Estimates from a network trained on simulations for possibly hypothetical materials (not simulated directly)

formula	space group	case	theory	remark	result
TiIrMgAl	F-43m	-	ML-r2SCAN meta-GGA	-	static ε_r 37.1
aluminum phosphide (110)/lithium iodide (110) interface	-	-	ML-r²SCAN+rVV10	this method failed a lab check	interface separation energy 0.59 J/m2
Pm-3m LaSn3(111) on I4/mcm BaTe2(100)	-	-	ML-r²SCAN+rVV10 with HSE06 band edges	this method failed a lab check	E_c − E_F at the interface 0.73 eV
ScZr2N3	C2/m	(131) surface	ML-r²SCAN+rVV10	-	work function φ 2.05 eV
a-Si0.72Te0.13Zn0.1Hf0.05O1.9	-	-	ML-r²SCAN+rVV10	a learned potential made the glass	Young modulus 60 GPa
Cu3RhGe3	C2/m	-	ML-r2SCAN meta-GGA	-	plasma energy 4.59 eV
Ta3C	R-3m	-	ML-r2SCAN meta-GGA	-	enthalpy of formation -0.41 eV per atom
AgBi8Sc7(KO3)16	P-1	-	ML-r2SCAN meta-GGA	-	compression modulus 97 GPa
Lu2Al	P63/mmc	(21-30) surface	ML-r2SCAN meta-GGA	-	surface energy 1.32 J/m2
Mg2Ca2O5	R3m	-	ML-HSE06 hybrid DFT	-	estimated band gap 4.52 eV
Sr2CoPdO4	I4/mmm	-	ML-r²SCAN+U	-	electron effective mass m* 0.78 m0
monolayer PtS2 on As(0001)	-	-	ML-r²SCAN+rVV10 with HSE06 band edges	this method failed a lab check	E_c − E_F at the interface 0.43 eV